Estimated by a model fitted to DFT

crystal	space group	case	method	result
ZnTe	F-43m	Si_Zn–V_Zn pair [-2], zinc-blende	surrogate r2SCAN	hopping barrier for long-range diffusion 1.62 eV
SiC	F-43m	I_Si–V_Si pair with charge 0, 3C	ML-estimated HSE06	hopping barrier for long-range diffusion 4.82 eV
ZnSe	F-43m	vacancy-mediated S diffusion, zinc-blende, on Se's site, paired with a vacancy of Se, charge -2	surrogate HSE06	rate-limiting migration barrier 2.53 eV
fluorite-type calcium fluoride	Fm-3m	vanadium hopping between interstitial positions, q=+1	surrogate HSE06 hybrid DFT	migration barrier 1.7 eV
anatase TiO2	-	interstitial Mo atom, q = +6	ML-predicted HSE06	kinetic barrier to long-range diffusion 2.36 eV
silicon	-	Nb on the Si site paired with a Si vacancy with charge +1	surrogate r2SCAN	migration enthalpy 1.91 eV
HfO2	Pca21	+2 state of mobile interstitial Pd, polar orthorhombic	estimated r2SCAN	rate-limiting migration barrier 2.23 eV
Sc2O3	-	+2 state of interstitial Fe atoms, bixbyite	ML-predicted HSE06	kinetic barrier to long-range diffusion 1.49 eV
GaSb	F-43m	Ge(i)^0, zinc-blende	estimated r2SCAN	diffusion barrier 0.62 eV
In2O3	Ia-3	C_O bound to a nearest-neighbour O vacancy with charge 0, bixbyite	estimated HSE06	migration barrier 2.15 eV
zinc-blende ZnS	-	Zr_i^0	ML-predicted r2SCAN	migration barrier 1.29 eV
monoclinic ZrO2	-	+1 state of As_O + V_O complex	ML-estimated r2SCAN	migration barrier 2.66 eV